ML-DFT (r2SCAN) predicts that Ca2InAg (space group C2/m) has a bulk modulus B0 of 36.2 GPa. ML-DFT (r2SCAN) predicts that orthorhombic Sr₄Ga₅Bi₂P₅W₂ (space group Imma) has a bulk modulus B0 of 60 GPa. ML-r2SCAN+rVV10 on a learned potential's paths gives Sn vacancy hopping in orthorhombic tin(II) oxide (SnO) (space group Pbcm) (ion charge: 2, path: the easiest) a barrier height for migration of 0.62 eV. ML-DFT (r2SCAN) predicts that amorphous As43Ge17Te40 (remark: a learned potential made the glass) has a dielectric constant κ (static) of 20.2. ML-r2SCAN+rVV10 predicts that NaTmS₂(0001) on a hexagonal Si₃N₄(11-20) substrate (remark: this method failed a lab check) has an ideal work of separation (W_sep) of 0.99 J/m^2. ML-DFT (r2SCAN) gives amorphous silicon lanthanum yttrium oxide (Si₀.₅₇La₀.₂₃Y₀.₂O₁.₇₈₅) (remark: a learned potential made the glass) an estimated energy gap including band tails of 4.59 eV. ML-DD-RSH-CAM gives interstitial Ac in MnAcO2 (space group I-42d) (remark: further charges may be stable) a (0/-1) thermodynamic transition level above the valence band edge of 2.61 eV. ML-DFT (r2SCAN) gives crystalline CaZrC₂ on top of amorphous Al₂O₃ (remark: a learned potential made the glass) a work of separation with slabs frozen at the interface geometry of 3.06 J/m^2.